These calculated values have been blurred a little, so none is exact.

With exchange and correlation described by approximate r2SCAN meta-GGA, the E(impurity in Ge) − E(impurity in Si) for Pb in place of Ge or Si at the interface of Ge on Si(111) (1.95×10¹⁴ per cm²) is about 0.10 eV.
Density functional theory with approximate PBE0 puts the E(4+/3+) - E_VBM for a vacant N site neighboring substitutional S on the N site in AlN (remark: S_N–v_N(+4) may not be converged) at about 1.18 eV.
For a system consisting of diffusion of interstitial Hf in θ-Al2O3 (C2/m, +2 charge state) (remark: r2SCAN's barrier changed by +0.30 eV from the smaller supercell to the larger, so it may not be converged in the cell's size), the approximate r2SCAN meta-GGA upper limit on E_mig for 3D diffusion is 2.3 eV.
For the metastable E_CBM - E(3+/2+) of S on O's site next to Y on Hf's site in monoclinic HfO2 (P21/c) (remark: a level of S_O–Y_Hf may be missing), approximate HSE06 hybrid DFT yields about 2.87 eV.
Approximate r²SCAN (VASP, relaxed, force limit: 0.01) | an amorphous Ti0.50Si0.50 contact on Si (sample 10) with Se in place of the Si atom at site 9 in the film (adjacent to 5 Ti and 1 Si) | E_seg (bulk → site) | about -1.65 eV
Applied to diffusion of interstitial La in rhombohedral YOF (R-3m, +3 charge state) (remark: In r2SCAN the search met a form with two or more host atoms on other elements' sites, 3.7 eV under the path's top), approximate r2SCAN meta-GGA gives the Em in the (0 0 1) plane as 3.98 eV.
This section concerns N in place of Ge or Si at the interface of Ge on Si(110) (1.59×10¹⁴ per cm²) (remark: another sort of site lies lower), whose energy at an interstitial site in the interface with respect to the main interfacial site in approximate HSE06 hybrid DFT is -0.3 eV.
The entry for cobalt(0001) in contact with tin dioxide (110) (remark: this method failed a lab check: a work of adhesion's change between two substrates) records the approximate r²SCAN+rVV10 work of separation W_sep as 2.2 J/m^2.
